# Values estimated by a neural network for possibly hypothetical materials

[ML-DFT (r2SCAN)] Zn3ScAs3 (#151): electronic permittivity by r2SCAN = 16.4
[ML-DFT (r2SCAN)] ZnSiO3 (C2/c): electronic permittivity = 3.03
[ML-hybrid DFT (HSE06)] Mo2FeAgO8 (#164): electronic permittivity = 3.82
[ML-r2SCAN and r2SCAN+rVV10] MgSrSeS (#160): electronic permittivity = 4.84
[ML-HSE06, on the structure from r2SCANh] AlBa2LiO4 (#6): electronic permittivity in HSE06 = 3.28
[ML-DFT (r2SCAN)] CdGa2GeN4 (Pmn21): electronic permittivity by r2SCAN = 5.81
[ML-DFT (r2SCAN)] KTmZrSe4 (P2/c): electronic permittivity by r2SCAN = 6.10
[ML-DFT (r2SCAN)] AlK3P2 (#72): electronic permittivity = 5.18
[ML-hybrid DFT (HSE06)] CaIScF6 (P-31c): electronic permittivity = 2.34
[ML-hybrid DFT (HSE06)] Ag2SrBaAs2 (#164): electronic permittivity = 11.7
[ML-hybrid DFT (HSE06)] BiFe4O10B3 (#8): electronic permittivity = 3.87
[ML-DFT (r2SCAN)] Cr4FeAgSe8 (#216): electronic permittivity by r2SCAN = 14.0
[ML-hybrid DFT (HSE06)] BeSi3As2 (#36): electronic permittivity = 10.4
[ML-hybrid DFT (HSE06)] Al2MnCaO6 (#12): electronic permittivity = 3.62
[ML-hybrid DFT (HSE06)] GdCu2SiS4 (#31): electronic permittivity = 6.70
[ML-DFT (r2SCAN)] Zn2TiO4 (C2/m): electronic permittivity = 4.77